ML estimates for real and hypothetical materials (not simulated directly)

When Rb2NpSbTe4 [P2/m] is calculated with ML-r²SCAN+rVV10, the electron effective mass m_n* (density of states) is 0.48 m_e. When a Rh(111)/Sb2O3(100) stack is calculated with ML-r²SCAN+rVV10 (remark: this method failed a lab check), the work of adhesion W_ad (at most 2γ_metal) is 0.91 J m⁻².